Approximate values: calculated results with some random noise added.

The free energy of segregation to grain boundaries for P in Cu at 500 K, according to approximate DFT-r2SCAN, is -0.74 eV.
Going by approximate DFT-r2SCAN, the lowest energy found relative to the nearest pair (charge 0, 3.57 Å apart) for the (Ca_Hf–V_O) defect complex in m-hafnium dioxide should be 0.85 eV.
The lowest energy found relative to the nearest pair (charge 0, 4.5 Å apart) for the (Be_Ga–Ge_Ga) defect complex in wurtzite gallium(III) nitride, according to approximate DFT-r2SCAN, is about -0.06 eV.
The transition level above valence band (-1/-2) for the (C_O–C_O) defect complex in quartz (silicon dioxide) (P3_221) (remark: C_O–C_O(-2) has rearranged away from the named sites), according to approximate DFT-r2SCAN, is about 6.7 eV.
Note that the approximate r²SCAN+rVV10 with HSE06 band edges conduction offset (film less substrate) for C2/m As2Te3(001) on F-43m ZnS(100) is -2.2 eV.
In this work, the hole barrier from the lower sheet into the upper for CdCl2 on YOBr (remark: this method failed a lab check: barrier for holes) at the approximate r²SCAN+rVV10 with HSE06 band edges level is about 0.8 eV.
Approximate DFT-HSE06 migration barrier (along [0 0 1]) for interstitial germanium (Ge_i) diffusion in zircon-type hafnium orthosilicate (net charge +4) (remark: r2SCAN's barrier changed by +0.46 eV from the smaller supercell to the larger, so it may not be converged in the cell's size): about 0.89 eV.
For the 2D heterostructure PtSTe/palladium disulfide, the electron barrier from the lower sheet into the upper at the approximate r²SCAN+rVV10 with HSE06 band edges level of theory is 0.23 eV.
Turning to the (Mg_Al–N_O) defect complex in rhombohedral lanthanum aluminum oxide, the approximate PBE0 binding energy (positive if they attract) (Mg_Al(-1) + N_O(0) → Mg_Al–N_O(-1)) amounts to about -0.13 eV.
In approximate r²SCAN+rVV10 with HSE06 band edges, the hole barrier associated with ML gallium selenide supported on scandium(0001) (remark: the sheet didn't stay whole; this method failed a lab check: a barrier's change between two contacts, against spectra) is 1.18 eV.
Approximate DFT-r2SCAN segregation energy (from the interior of In0.5Ga0.5As) for C substituting for As or P at the In0.5Ga0.5As/InP(001) interface (0.72 x 10^14 cm^-2): 0.1 eV.
What does approximate r²SCAN+rVV10 with HSE06 band edges give for the electron barrier from the lower sheet into the upper of the 2D heterostructure molybdenum sulfide selenide/molybdenum disulfide? about 0.0 eV.
